Rough figures, taken from calculations and perturbed at random

Task: estimate the approximate HSE06 result for the Al(Zr)–C(O) complex in monoclinic ZrO2 (remark: the host may rearrange around Al_Zr–C_O(+5); Al_Zr–C_O(+5) may not be converged; C_O(+6) may not be converged).
Answer: pair binding energy for Al(Zr) (q = -1) + C(O) (q = +6) → (Al(Zr)–C(O)) (q = +5) (positive = bound) 2.73 eV

Q: What does approximate HSE06 give for the B(Si)–Fe(i) complex in Si-I?
A: The pair binding energy for Fermi level at the conduction band minimum (positive = bound) is -0.1 eV.